Estimated by a model fitted to DFT

| Formula | Space group | System | Theory | Remark | Transition level above valence band (-1/-2) [eV] |
|---|---|---|---|---|---|
| monoclinic HfO$_{2}$ | #14 | copper–aluminum defect pair ($\mathrm{Cu_{Hf}}$–$\mathrm{Al_{Hf}}$) | ML-HSE06 | shallow levels aren't counted | 1.41 |